Q: What does ML-r2SCAN+rVV10 give for monolayer Sb2Te3 supported on Bi(01-12)?
A: The unrelaxed W_sep is 0.36 J m⁻².

Q: What does ML-r2SCAN+rVV10 give for monolayer SnSe2 supported on Zr(10-10)?
A: The unrelaxed W_sep is 7.45 J m⁻².

Task: estimate the ML-r2SCAN+rVV10 result for monolayer GaSe supported on Ta(110).
Answer: unrelaxed W_sep 4.20 J m⁻²

Q: What does ML-r2SCAN+rVV10 give for monolayer MoS2 supported on AuIn2(111)?
A: The unrelaxed W_sep is 0.47 J m⁻².

Q: What does ML-r2SCAN+rVV10 give for monolayer PbI2 supported on Au(100)?
A: The unrelaxed W_sep is 0.44 J m⁻².

Q: What does ML-r2SCAN+rVV10 give for monolayer antimonene supported on Pd(111)?
A: The unrelaxed W_sep is 2.09 J m⁻².

Q: What does ML-r2SCAN+rVV10 give for monolayer MoSi2N4 supported on Tl(0001)?
A: The unrelaxed W_sep is 0.33 J m⁻².

Q: What does ML-r2SCAN+rVV10 give for monolayer PtTe2 on Zr(0001)?
A: The unrelaxed W_sep is 2.17 J m⁻².

Task: estimate the ML-r2SCAN+rVV10 result for monolayer MoSe2 supported on CuZn(110).
Answer: unrelaxed W_sep 0.67 J m⁻²

Q: What does ML-r2SCAN+rVV10 give for monolayer BiOBr supported on 1T-TaSe2?
A: The unrelaxed W_sep is 0.23 J m⁻².

Q: What does ML-r2SCAN+rVV10 give for monolayer ZrS2 supported on HfSiS?
A: The unrelaxed W_sep is 0.27 J m⁻².

Task: estimate the ML-r2SCAN+rVV10 result for monolayer GaSe on NbSe2.
Answer: unrelaxed W_sep 0.26 J m⁻²